Estimates, from a fitted model

For each compound: ML-estimated elastic constant C11 [GPa]; ML-estimated thermal conductivity [W/m·K]; ML-estimated Debye temperature θ_D [K]
Rb8Mn2Pd3Br18 is 26.3 0.61 130
Ru0.15Ni0.85 (Fm-3m, no. 225) is 275 54 440
HoB2Ru2N is 391 16 420
dysprosium monoselenide is 213 21 220
Ba2.99Mg0.01Fe1.9Al0.1Si3O12 is 151 3.1 430
Pd0.2Rh0.8 is 373 110 440
Ce2SF4 is 165 2.3 340
rubidium magnesium iodide (P63/mmc, no. 194) is 25.1 0.52 120
CsHPbBr4 is 20.9 0.32 100
K0.2Ag1.8O is 85 1.1 160
Zr2Fe0.58Ni0.42 is 139 6.6 240
DyCoAg is 132 11 220
NiC3H7NO6 is 43.7 2.0 370
MnInAg2 is 88 41 200
Dy4IrF (F-43m, no. 216) is 118 1.1 200
CuSeO2 is 69 2.0 260
Mg0.96Fe0.04O is 297 17 910
AlGe (P213, no. 198) is 120 7.4 360
Pr21Bi7Rh8C12 is 138 2.7 220
MnCu5 is 154 76 330
Al0.8Co5.8144Pt0.5056In0.88 is 237 17 340
Cu0.93Au0.07 is 181 250 320
Mo3Sb6.6Te0.4 is 182 4.3 290
vanadium antimonide is 139 9 300